Estimates, from a fitted model

Table. ML-estimated enthalpy of formation ΔH_f [eV/at.].
HoVSe₄ (I4₁/a, no. 88) is -1.19
FeI is -0.27
VSe12 is -0.13
Cs₂OsSeO₆ is -1.46
InO₂ (Fm-3m, no. 225) is -1.46
Mg(NaO)2 is -2.12
Cu2BrN is 0.12
Rb₂ReH₉ (P-62m, no. 189) is -0.24
Sm2INO4 is -2.52
Cs₂Ca₅H₁₂ is -0.55
Cs₂SnI₀.₂₂Br₅.₇₈ (Fm-3m, no. 225) is -1.48
Cs₃₃Mg₃O₁₃ is -1.01
V₄Ge₇ is -0.19
Na₄Y₃Rh₃S₄O₁₉ is -2.10
Al2As3Ag3S9 is -0.49
ZrMn3 is -0.20
Ca₃Sn is -0.57
LiCeF₄ is -4.02
OsSiO₄ is -1.99
NbCo (Pm-3m, no. 221) is -0.16
LaIO₃ is -2.22
Ga₂V₆SiO₂₀ is -2.38
VGe₃ is -0.12
FeTeO4 is -1.39